{"formula": "Ga₂In₂BaCuO₈", "sg": "Pm", "case": "T = 300 K", "xc": "ML-r2SCAN", "lattice part of the thermal conductivity along c [W/(m·K)]": 2.8}
{"formula": "ScGeNbO6", "sg": "P42nm", "case": "at 300 K", "xc": "ML-r2SCAN", "lattice part of the thermal conductivity along c [W/(m·K)]": 9}
{"formula": "Ca₄Ge₃C₉S₁₆", "sg": "Pm", "case": "T = 300 K", "xc": "ML-r2SCAN", "lattice part of the thermal conductivity along c [W/(m·K)]": 0.7}
{"formula": "Ba₂ZnRhB₃O₉", "sg": "P-1", "case": "T = 300 K", "xc": "ML-r2SCAN", "lattice part of the thermal conductivity along c [W/(m·K)]": 3.0}
{"formula": "YLaLi₂Te₄", "sg": "P2/m", "case": "T = 300 K", "xc": "ML-r2SCAN+rVV10", "lattice part of the thermal conductivity along c [W/(m·K)]": 1.1}
{"formula": "In₂PbNa₂O₆", "sg": "C2/m", "case": "T = 300 K", "xc": "ML-r2SCAN", "lattice part of the thermal conductivity along c [W/(m·K)]": 2.9}
{"formula": "ZnAl₄Mg₃Ba₄F₂₈", "sg": "P2₁2₁2₁", "case": "T = 300 K", "xc": "ML-r2SCAN", "lattice part of the thermal conductivity along c [W/(m·K)]": 1.3}
{"formula": "MoTiTeO6", "sg": "P-31c", "case": "at 300 K", "xc": "ML-r2SCAN+U", "lattice part of the thermal conductivity along c [W/(m·K)]": 3.4}
{"formula": "SnZn₂S₄", "sg": "Pnma", "case": "T = 300 K", "xc": "ML-r2SCAN", "lattice part of the thermal conductivity along c [W/(m·K)]": 6}
{"formula": "SbCrB₂O₆", "sg": "R-3", "case": "T = 300 K", "xc": "ML-r2SCAN+U", "lattice part of the thermal conductivity along c [W/(m·K)]": 7}
{"formula": "LuScAl2O6", "sg": "Ibca", "case": "at 300 K", "xc": "ML-r2SCAN+U", "lattice part of the thermal conductivity along c [W/(m·K)]": 8}
{"formula": "Pb3ZnMnO6", "sg": "R-3c", "case": "at 300 K", "xc": "ML-r2SCAN+U", "lattice part of the thermal conductivity along c [W/(m·K)]": 3.6}
{"formula": "NbKO₂F₂", "sg": "P2₁/c", "case": "T = 300 K", "xc": "ML-r2SCAN", "lattice part of the thermal conductivity along c [W/(m·K)]": 1.8}
{"formula": "AcHBr2", "sg": "P63/mmc", "case": "at 300 K", "xc": "ML-r2SCAN+rVV10", "lattice part of the thermal conductivity along c [W/(m·K)]": 1.3}
{"formula": "InSe(SeH)", "sg": "P42", "case": "at 300 K", "xc": "ML-r2SCAN+U", "lattice part of the thermal conductivity along c [W/(m·K)]": 1.8}
{"formula": "P₂O₅", "sg": "Cm", "case": "T = 300 K", "xc": "ML-r2SCAN", "lattice part of the thermal conductivity along c [W/(m·K)]": 3.3}
{"formula": "WZnN₂", "sg": "P6₃mc", "case": "T = 300 K", "xc": "ML-r2SCAN", "lattice part of the thermal conductivity along c [W/(m·K)]": 15}
{"formula": "Ag₂BaSiTeS₃", "sg": "P1", "case": "T = 300 K", "xc": "ML-r2SCAN", "lattice part of the thermal conductivity along c [W/(m·K)]": 0.6}
{"formula": "Hg₂Sn₅Mg₃Sr₅P₁₀", "sg": "P-1", "case": "T = 300 K", "xc": "ML-r2SCAN+rVV10", "lattice part of the thermal conductivity along c [W/(m·K)]": 0.9}
{"formula": "Ag2AuAlF6", "sg": "C2/m", "case": "at 300 K", "xc": "ML-r2SCAN", "lattice part of the thermal conductivity along c [W/(m·K)]": 1.5}
{"formula": "Ba6ScCo(BO3)6", "sg": "R-3", "case": "at 300 K", "xc": "ML-r2SCAN+U", "lattice part of the thermal conductivity along c [W/(m·K)]": 3.2}
{"formula": "Sr₂ZrGe₄PbO₁₄", "sg": "C2", "case": "T = 300 K", "xc": "ML-r2SCAN", "lattice part of the thermal conductivity along c [W/(m·K)]": 2.0}
{"formula": "CaGa2O3(O2)", "sg": "Pmmn", "case": "at 300 K", "xc": "ML-r2SCAN+U", "lattice part of the thermal conductivity along c [W/(m·K)]": 4}
{"formula": "Y2Cd3HgBi2O12", "sg": "P-1", "case": "at 300 K", "xc": "ML-r2SCAN+U", "lattice part of the thermal conductivity along c [W/(m·K)]": 2.3}
{"formula": "Sr₆ReInB₆O₁₈", "sg": "P-1", "case": "T = 300 K", "xc": "ML-r2SCAN+U", "lattice part of the thermal conductivity along c [W/(m·K)]": 2.2}
{"formula": "Nb2O5", "sg": "Pmmn", "case": "at 300 K", "xc": "ML-r2SCAN", "lattice part of the thermal conductivity along c [W/(m·K)]": 8}
{"formula": "FeMg₅O₆", "sg": "C2/m", "case": "T = 300 K", "xc": "ML-r2SCAN", "lattice part of the thermal conductivity along c [W/(m·K)]": 22}
{"formula": "LuOBr", "sg": "P4/nmm", "case": "T = 300 K", "xc": "ML-r2SCAN+rVV10", "lattice part of the thermal conductivity along c [W/(m·K)]": 0.7}
{"formula": "InBi₃S₆", "sg": "P2₁/m", "case": "T = 300 K", "xc": "ML-r2SCAN", "lattice part of the thermal conductivity along c [W/(m·K)]": 0.6}
{"formula": "GaMg₆N₅", "sg": "P6₃/mcm", "case": "T = 300 K", "xc": "ML-r2SCAN", "lattice part of the thermal conductivity along c [W/(m·K)]": 9}
{"formula": "Al₂FeSe₄", "sg": "C2/m", "case": "T = 300 K", "xc": "ML-r2SCAN", "lattice part of the thermal conductivity along c [W/(m·K)]": 2.2}
{"formula": "LaBiNi2O6", "sg": "R3", "case": "at 300 K", "xc": "ML-r2SCAN+U", "lattice part of the thermal conductivity along c [W/(m·K)]": 6}